Approximate values from a learned model for real and hypothetical materials:

At the ML-r2SCAN+rVV10 level, the Zr(0001)/Fe2P-structured Pd$_{2}$Si(10$\bar{1}$1) interface (remark: this method failed a lab check) shows a work of separation of 3.71 J/m².

At the ML-r2SCAN+rVV10 level, the Sr(111)/rock salt-structured NaCl(001) interface (remark: this method failed a lab check) shows a work of separation of 0.23 J/m².

At the ML-r2SCAN+rVV10 level, the Fe(110)/monazite-structured LaPO$_{4}$(001) interface (remark: this method failed a lab check) shows a work of separation of 1.05 J/m².

At the ML-r2SCAN+rVV10 level, the Ag(001)/X1 oxyorthosilicate-structured La$_{2}$SiO$_{5}$($\bar{1}$01) interface (remark: this method failed a lab check) shows a work of separation of 0.73 J/m².

At the ML-r2SCAN+rVV10 level, Pb(001) on ZrSi2(001) (C49 structure) (remark: this method failed a lab check) shows a work of separation of 1.14 J/m².

At the ML-r2SCAN+rVV10 level, the Be(0001)/spinel-structured MgAl$_{2}$O$_{4}$(001) interface (remark: this method failed a lab check) shows a work of separation of 0.51 J/m².

According to ML-r2SCAN+rVV10, Pb(111) on Ta2Si(112) (CuAl2 structure) (remark: this method failed a lab check) has a work of separation of 1.95 J/m².

At the ML-r2SCAN+rVV10 level, the Ce(001)/WC-terminated ζ-Fe2N-structured W$_{2}$C(110) interface (remark: this method failed a lab check) shows a work of separation of 3.96 J/m².

According to ML-r2SCAN+rVV10, the W(110)/tugarinovite-structured MoO$_{2}$($\bar{1}$01) interface (remark: this method failed a lab check) has a work of separation of 3.02 J/m².

According to ML-r2SCAN+rVV10, the Rh(001)/B-terminated aluminium diboride-structured VB$_{2}$(0001) interface (remark: this method failed a lab check) has a work of separation of 5.20 J/m².

At the ML-r2SCAN+rVV10 level, the Au(111)/rock salt-structured BaO(110) interface (remark: this method failed a lab check) shows a work of separation of 0.97 J/m².

At the ML-r2SCAN+rVV10 level, the Pt(001)/rock salt-structured TiC(001) interface (remark: this method failed a lab check) shows a work of separation of 3.59 J/m².

According to ML-r2SCAN+rVV10, the Rh(001)/Zr-terminated 211 MAX-structured Zr$_{2}$SnC(0001) interface (remark: this method failed a lab check) has a work of separation of 5.84 J/m².

According to ML-r2SCAN+rVV10, the NiAl(110)/orthorhombic perovskite-structured LaScO$_{3}$(100) interface (remark: this method failed a lab check) has a work of separation of 1.43 J/m².

According to ML-r2SCAN+rVV10, the Cd(0001)/zircon-structured ScPO$_{4}$(100) interface (remark: this method failed a lab check) has a work of separation of 0.41 J/m².

At the ML-r2SCAN+rVV10 level, Zr(0001) on ScB2(10−11) (aluminium diboride structure) (remark: this method failed a lab check) shows a work of separation of 3.64 J/m².

According to ML-r2SCAN+rVV10, the Ir(111)/Ti-terminated Mn5Si3-structured Ti$_{5}$Si$_{3}$(0001) interface (remark: this method failed a lab check) has a work of separation of 5.09 J/m².

At the ML-r2SCAN+rVV10 level, the Al(111)/K-terminated cubic perovskite-structured KMgF$_{3}$(001) interface (remark: this method failed a lab check) shows a work of separation of 0.25 J/m².

At the ML-r2SCAN+rVV10 level, the Li(110)/trigonal boria-structured B$_{2}$O$_{3}$(01$\bar{1}$1) interface (remark: this method failed a lab check) shows a work of separation of 0.56 J/m².

At the ML-r2SCAN+rVV10 level, the Bi(0001)/SiO$_{2}$(001) (α-cristobalite type) interface (remark: this method failed a lab check) shows a work of separation of 0.75 J/m².

At the ML-r2SCAN+rVV10 level, the Al$_{3}$Sc(111)/Re-terminated rhenium diboride-structured ReB$_{2}$(0001) interface (remark: this method failed a lab check) shows a work of separation of 4.09 J/m².

At the ML-r2SCAN+rVV10 level, the Ga(010)/tugarinovite-structured MoO$_{2}$(100) interface (remark: this method failed a lab check) shows a work of separation of 1.24 J/m².

According to ML-r2SCAN+rVV10, the Mo(110)/olivine-structured Mg$_{2}$SiO$_{4}$(100) interface (remark: this method failed a lab check) has a work of separation of 1.10 J/m².

At the ML-r2SCAN+rVV10 level, the Re(0001)/TiSi$_{2}$(111) (C54 type) interface (remark: this method failed a lab check) shows a work of separation of 4.11 J/m².

At the ML-r2SCAN+rVV10 level, the In(101)/orthorhombic perovskite-structured LaGaO$_{3}$(010) interface (remark: this method failed a lab check) shows a work of separation of 1.67 J/m².

At the ML-r2SCAN+rVV10 level, the Ir(001)/fluorite-structured SrF$_{2}$(110) interface (remark: this method failed a lab check) shows a work of separation of 0.61 J/m².

At the ML-r2SCAN+rVV10 level, the Sr(001)/scheelite-structured CaWO$_{4}$(001) interface (remark: this method failed a lab check) shows a work of separation of 0.89 J/m².

At the ML-r2SCAN+rVV10 level, the Os(0001)/rutile-structured MgF$_{2}$(100) interface (remark: this method failed a lab check) shows a work of separation of 0.45 J/m².

At the ML-r2SCAN+rVV10 level, Re(0001) on HfSi2(101) (C49 structure) (remark: this method failed a lab check) shows a work of separation of 4.05 J/m².

According to ML-r2SCAN+rVV10, the Rh(001)/rhenium diboride-structured ReB$_{2}$(11$\bar{2}$0) interface (remark: this method failed a lab check) has a work of separation of 5.65 J/m².

According to ML-r2SCAN+rVV10, Tl(0001) on Nb2O5(100) (B-type pentoxide structure) (remark: this method failed a lab check) has a work of separation of 0.53 J/m².

At the ML-r2SCAN+rVV10 level, the Li(110)/K2NiF4-structured Sr$_{2}$TiO$_{4}$(001) interface (remark: this method failed a lab check) shows a work of separation of 1.06 J/m².